Properties predicted by machine learning for real and hypothetical materials (not first-principles results).

Task: estimate the ML-r2SCAN+rVV10 result for a neutral tellurium monovacancy in InAsTe [Pnma] (Te-rich growth conditions).
Answer: formation energy 1.72 eV

Q: What does ML-r2SCAN give for a neutral niobium monovacancy in LaTh₂NbO₈ [I4̄2m] (Nb-rich growth conditions)?
A: The formation energy is 13.71 eV.

Q: What does ML-r2SCAN give for a neutral copper monovacancy in Cu₂GaBSe₄ [I4̄] (Cu-rich growth conditions)?
A: The formation energy is 0.01 eV.

Task: estimate the ML-r2SCAN result for a neutral hafnium monovacancy in Cs₆Hf₁₆Zr₂O₉ [P4/mmm] (Hf-rich growth conditions).
Answer: formation energy 2.11 eV

Task: estimate the ML-r2SCAN+rVV10 result for a neutral tellurium monovacancy in RbInTe₂ [C2/c] (Te-rich growth conditions).
Answer: formation energy 1.86 eV

Q: What does ML-r2SCAN give for a neutral germanium monovacancy in Ca₂AuGe₃ [Cm] (Ge-rich growth conditions)?
A: The formation energy is 0.57 eV.

Q: What does ML-r2SCAN give for a neutral scandium monovacancy in ScFe₄Sb₁₂ [Im3̄] (Sc-rich growth conditions)?
A: The formation energy is 2.47 eV.

Task: estimate the ML-r2SCAN+U result for a neutral Fe vacancy in Fe4B6O13 [Cc] (Fe-rich).
Answer: formation energy 2.01 eV

Task: estimate the ML-r2SCAN result for a neutral aluminum monovacancy in AlGdHf₂O₇ [Imma] (Al-rich growth conditions).
Answer: formation energy 11.72 eV

Q: What does ML-r2SCAN give for a neutral Sc vacancy in Ho2Sc [R-3m] (Sc-rich)?
A: The formation energy is 1.71 eV.

Q: What does ML-r2SCAN give for a neutral gallium monovacancy in ScGaO₃ [P6₃/mmc] (Ga-rich growth conditions)?
A: The formation energy is 9.14 eV.

Task: estimate the ML-r2SCAN result for a neutral O vacancy in Sc4GeO8 [C2/c] (O-rich).
Answer: formation energy 4.78 eV

Q: What does ML-r2SCAN give for a neutral La vacancy in CaLa3SeS3 [P1] (La-rich)?
A: The formation energy is 1.74 eV.

Q: What does ML-r2SCAN+rVV10 give for a neutral nitrogen monovacancy in Hf₂Tl₂N [Fmmm] (N-rich growth conditions)?
A: The formation energy is 4.02 eV.

Task: estimate the ML-r2SCAN+rVV10 result for a neutral cadmium monovacancy in MgCd₄Se₅ [R3m] (Cd-rich growth conditions).
Answer: formation energy 3.72 eV

Q: What does ML-r2SCAN give for a neutral yttrium monovacancy in YO₂In [Fm3̄m] (Y-rich growth conditions)?
A: The formation energy is 7.58 eV.

Q: What does ML-r2SCAN give for a neutral sulfur monovacancy in AuBS₂ [I4̄2d] (S-rich growth conditions)?
A: The formation energy is 1.72 eV.

Task: estimate the ML-r2SCAN result for a neutral rhodium monovacancy in Zr₂Rh₃Cu [P3̄m1] (Rh-rich growth conditions).
Answer: formation energy 1.76 eV

Q: What does ML-r2SCAN give for a neutral gallium monovacancy in Mo₄GaP [C2/m] (Ga-rich growth conditions)?
A: The formation energy is 1.89 eV.

Task: estimate the ML-r2SCAN result for a neutral copper monovacancy in InCu₇Al₆ [R3̄m] (Cu-rich growth conditions).
Answer: formation energy 0.30 eV

Q: What does ML-r2SCAN give for a neutral S vacancy in MgIr2S5 [Cmcm] (S-rich)?
A: The formation energy is 1.89 eV.

Task: estimate the ML-r2SCAN result for a neutral Si vacancy in Ti4RuSi3 [Pm-3m] (Si-rich).
Answer: formation energy 1.14 eV

Task: estimate the ML-r2SCAN+U result for a neutral oxygen monovacancy in FeBMo₂O₉ [P1] (O-rich growth conditions).
Answer: formation energy 2.98 eV

Q: What does ML-r2SCAN+rVV10 give for a neutral oxygen monovacancy in C₆H₈O₅ [P2/c] (O-rich growth conditions)?
A: The formation energy is 2.90 eV.

Task: estimate the ML-r2SCAN result for a neutral sulfur monovacancy in Cs₂K₃Na₃BaMgPd₂Se₄S₄ [P1̄] (S-rich growth conditions).
Answer: formation energy 3.18 eV

Q: What does ML-r2SCAN give for a neutral titanium monovacancy in Ba₂TiO₄ [Cmc2₁] (Ti-rich growth conditions)?
A: The formation energy is 13.33 eV.

Q: What does ML-r2SCAN give for a neutral palladium monovacancy in SrPdGe₃ [I4mm] (Pd-rich growth conditions)?
A: The formation energy is 2.09 eV.

Q: What does ML-r2SCAN+rVV10 give for a neutral nickel monovacancy in Ni₃RhTe₈ [C2/m] (Ni-rich growth conditions)?
A: The formation energy is 1.39 eV.

Q: What does ML-r2SCAN give for a neutral Ir vacancy in ZrIr3B4 [P63/m] (Ir-rich)?
A: The formation energy is 2.30 eV.

Task: estimate the ML-r2SCAN+rVV10 result for a neutral calcium monovacancy in Ca₃Pa₂Se₈ [C2/m] (Ca-rich growth conditions).
Answer: formation energy 6.53 eV

Q: What does ML-r2SCAN give for a neutral tin monovacancy in Gd₂SnO₅ [Pnma] (Sn-rich growth conditions)?
A: The formation energy is 9.33 eV.

Q: What does ML-r2SCAN give for a neutral platinum monovacancy in K₂YTh₂AsPt₉ [Amm2] (Pt-rich growth conditions)?
A: The formation energy is 0.89 eV.